Estimated by a model fitted to DFT

estimated HSE06 hybrid DFT predicts that interstitial Be adjacent to Sn on the Al site in alpha-Al2O3 (space group R-3c) (remark: shallow levels aren't counted) has a (+/−) transition level above the valence band of 6.47 eV.

estimated HSE06 hybrid DFT predicts that interstitial O adjacent to interstitial Cl in cubic C (space group Fd-3m) (remark: shallow levels aren't counted) has a (+/0) donor level above the valence band of 2.84 eV.

ML-estimated HSE06 hybrid DFT predicts that interstitial Li adjacent to a substitutional Bi dopant in Si (remark: shallow levels aren't counted) has a (+/0) donor level above the valence band of 0.94 eV.

estimated HSE06 hybrid DFT gives Ge on the Cu site adjacent to Cl on the O site in cubic Cu2O (space group Pn-3m) (remark: shallow levels aren't counted) a (2+/0) transition level above the valence band of 0.4 eV.

estimated HSE06 hybrid DFT gives Fe on Zn's site next to a vacancy of Zn in zinc-blende ZnS (space group F-43m) (remark: shallow levels aren't counted) a (+/0) donor level above the valence band of 0.58 eV.

ML-estimated HSE06 hybrid DFT gives a vacancy of Y next to interstitial Na in cubic Y2O3 (space group Ia-3) (remark: shallow levels aren't counted) a (+/2−) transition level above the valence band of 1.44 eV.

ML-HSE06 hybrid DFT gives a Hf vacancy defect adjacent to Nb on the Si site in zircon-type HfSiO4 (remark: shallow levels aren't counted) a (4−/5−) transition level above the valence band of 6.88 eV.

surrogate HSE06 hybrid DFT gives Zn on the Al site adjacent to Mn on the Al site in AlN (remark: shallow levels aren't counted) a (0/−) acceptor level above the valence band of 1.85 eV.

surrogate HSE06 hybrid DFT predicts that As on the O site adjacent to Al on the Ti site in rutile (TiO2) (remark: shallow levels aren't counted) has a (2+/0) transition level above the valence band of 2 eV.

ML-predicted HSE06 hybrid DFT gives Zn on the Si site adjacent to N on the O site in alpha-quartz SiO2 (remark: shallow levels aren't counted) a (2+/+) double donor level above the valence band of 1.12 eV.

estimated HSE06 hybrid DFT predicts that a Hf-on-O antisite adjacent to Ag on the Zr site in monoclinic ordered Hf0.5Zr0.5O2 (space group Pc) (ordered alloy) (remark: shallow levels aren't counted) has a (2−/3−) triple acceptor level above the valence band of 4.42 eV.

ML-HSE06 hybrid DFT predicts that N on the O site adjacent to As on the Hf site in baddeleyite-type HfO2 (remark: shallow levels aren't counted) has a (5+/4+) transition level above the valence band of 0.44 eV.